Estimated by a model fitted to DFT

Task: estimate the surrogate r2SCAN+rVV10 result for ScB₂(11-20) (P6/mmm)/Pd₃S(001) (Cmcm).
Answer: ideal work of separation (W_sep) 3.53 J/m^2

Q: What does surrogate r2SCAN+rVV10 give for Im-3m Nb(100) on F-43m BN(100) (remark: this method failed a lab check: work of separation)?
A: The ideal work of separation (W_sep) is 3.72 J/m^2.

Q: What does surrogate r2SCAN+rVV10 give for HfRu(100) (Pm-3m)/PbI₂(0001) (P6₃mc) [4H polytype] (remark: this method failed a lab check: work of separation)?
A: The ideal work of separation (W_sep) is 1.22 J/m^2.

Q: What does surrogate r2SCAN+rVV10 give for HoRh(110) (Pm-3m)/Sr₂Nb₂O₇(010) (Cmc2₁) (remark: this method failed a lab check: work of separation)?
A: The ideal work of separation (W_sep) is 1.57 J/m^2.

Q: What does surrogate r2SCAN+rVV10 give for HfO₂(100) (P4₂/nmc)/LiOH(001) (P4/nmm)?
A: The ideal work of separation (W_sep) is 0.87 J/m^2.

Q: What does surrogate r2SCAN+rVV10 give for Ag₂O₃(010) (Fdd2)/MgTiO₃(01-12) (R-3)?
A: The ideal work of separation (W_sep) is 1.9 J/m^2.

Task: estimate the surrogate r2SCAN+rVV10 result for Pnma MgB4(100) on R-3m RbNdSe2(0001).
Answer: ideal work of separation (W_sep) 0.56 J/m^2

Task: estimate the surrogate r2SCAN+rVV10 result for LaCu₂(10-10) (P6/mmm)/Al₄C₃(0001) (R-3m) (remark: this method failed a lab check: work of separation).
Answer: ideal work of separation (W_sep) 1.66 J/m^2

Task: estimate the surrogate r2SCAN+rVV10 result for Pd₃Te₂(110) (Cmcm)/Pt₂Si₃(0001) (P6₃/mmc).
Answer: ideal work of separation (W_sep) 2.25 J/m^2

Task: estimate the surrogate r2SCAN+rVV10 result for Mo₂N(001) (I4₁/amd)/PaN(111) (Fm-3m).
Answer: ideal work of separation (W_sep) 4.35 J/m^2

Task: estimate the surrogate r2SCAN+rVV10 result for LaSn₃(110) (Pm-3m)/ErMg(100) (Pm-3m).
Answer: ideal work of separation (W_sep) 2.39 J/m^2

Task: estimate the surrogate r2SCAN+rVV10 result for MnIr(101) (P4/mmm)/Nb(100) (Im-3m).
Answer: ideal work of separation (W_sep) 4.24 J/m^2

Task: estimate the surrogate r2SCAN+rVV10 result for Ta₅B₆(111) (Cmmm)/ScAl₃(100) (Pm-3m).
Answer: ideal work of separation (W_sep) 3.16 J/m^2

Task: estimate the surrogate r2SCAN+rVV10 result for NbN(10-11) (P-6m2)/LaZn₅(10-10) (P6/mmm).
Answer: ideal work of separation (W_sep) 2.72 J/m^2

Task: estimate the surrogate r2SCAN+rVV10 result for Pm-3m TiTc(110) on I41md NbP(001).
Answer: ideal work of separation (W_sep) 4.46 J/m^2

Q: What does surrogate r2SCAN+rVV10 give for TbHg(100) (Pm-3m)/MgSe(100) (Fm-3m) (remark: this method failed a lab check: work of separation)?
A: The ideal work of separation (W_sep) is 1.26 J/m^2.

Task: estimate the surrogate r2SCAN+rVV10 result for Os(0001) (P6₃/mmc)/BaNbO₃(110) (Pm-3m).
Answer: ideal work of separation (W_sep) 1.89 J/m^2

Q: What does surrogate r2SCAN+rVV10 give for P4/mbm Nb3B2(110) on P63mc ZnO(0001)A (remark: this method failed a lab check: work of separation)?
A: The ideal work of separation (W_sep) is 3.78 J/m^2.

Q: What does surrogate r2SCAN+rVV10 give for a Fe(110) coating on IrO₂(101) (remark: this method has passed no lab check, and failed one on pairs that react)?
A: The separation work is 4.08 J/m^2.

Task: estimate the surrogate r2SCAN+rVV10 result for Ge(100) (Fd-3m)/Cu₂CdGeSe₄(001) (I-42m).
Answer: ideal work of separation (W_sep) 0.73 J/m^2

Task: estimate the surrogate r2SCAN+rVV10 result for Mg(0001) (P6₃/mmc)/SrHfO₃(001) (Pnma) (remark: this method failed a lab check: work of separation).
Answer: ideal work of separation (W_sep) 0.97 J/m^2

Task: estimate the surrogate r2SCAN+rVV10 result for MgTiO₃(01-12) (R-3)/HfO₂(210) (Pca2₁).
Answer: ideal work of separation (W_sep) 2 J/m^2

Task: estimate the surrogate r2SCAN+rVV10 result for TaC(100) (Fm-3m)/TaNi₂(112) (I4/mmm).
Answer: ideal work of separation (W_sep) 4.32 J/m^2

Q: What does surrogate r2SCAN+rVV10 give for a Ba(110) coating on Mo-terminated Mo₃Si(110) (remark: this method has passed no lab check, and failed one on pairs that react)?
A: The separation work is 2.26 J/m^2.

Task: estimate the surrogate r2SCAN+rVV10 result for Ta₂Se₃(10-1) (P2₁/m)/SmRh(110) (Pm-3m).
Answer: ideal work of separation (W_sep) 1.6 J/m^2

Task: estimate the surrogate r2SCAN+rVV10 result for ErNiSb(110) (F-43m)/CuInTe₂(110) (I-42d).
Answer: ideal work of separation (W_sep) 1.58 J/m^2

Task: estimate the surrogate r2SCAN+rVV10 result for PtSi(011) (Pnma)/IrGe(101) (Pnma).
Answer: ideal work of separation (W_sep) 2.76 J/m^2

Task: estimate the surrogate r2SCAN+rVV10 result for I4/m Ti5Te4(100) on P-6m2 TaN(10-11).
Answer: ideal work of separation (W_sep) 1.66 J/m^2

Q: What does surrogate r2SCAN+rVV10 give for Im-3m V(111) on Fm-3m Al(111)?
A: The ideal work of separation (W_sep) is 3.88 J/m^2.

Q: What does surrogate r2SCAN+rVV10 give for Ia-3 La2O3(110) on Cc BiScO3(010)?
A: The ideal work of separation (W_sep) is 1.82 J/m^2.

Q: What does surrogate r2SCAN+rVV10 give for P63/mmc Zr(10-10) on I41/a SrMoO4(001) (remark: this method failed a lab check: work of separation)?
A: The ideal work of separation (W_sep) is 2.83 J/m^2.

Q: What does surrogate r2SCAN+rVV10 give for a Ba(110) coating on Zr-terminated SrZrO₃(101) (remark: this method failed a lab check: a work of adhesion's change between two substrates)?
A: The separation work is 1.3 J/m^2.